Estimates from a network trained on simulations for possibly hypothetical materials

With ML-r²SCAN, we obtain for Tb2Ni2Al (space group Immm, No. 71) a room-temperature resistivity of 30.3 μΩ cm.
With ML-r²SCAN, we obtain for Zn4Cu4Ge5 (space group P-6m2, No. 187) a room-temperature resistivity of 18.3 μΩ cm.
Calculations on NiGaSb (space group P4/nmm, No. 129) with ML-r²SCAN yield a room-temperature resistivity of 15.8 μΩ cm.
With ML-r²SCAN, we obtain for RuPd3Bi8 (space group P2/m) a room-temperature resistivity of 28.4 μΩ cm.